Estimated by a model fitted to DFT

estimated hybrid DFT (HSE06) run on β-Si3N4 [P63/m], I on N's site next to interstitial Mn (remark: shallow levels aren't counted) finished: (0/-) charge transition level above the VBM = 4.71 eV
ML-estimated hybrid DFT (HSE06) run on diamond cubic Si [Fd-3m], Sb on Si's site next to Zn on Si's site (remark: shallow levels aren't counted) finished: (0/-) charge transition level above the VBM = 0.29 eV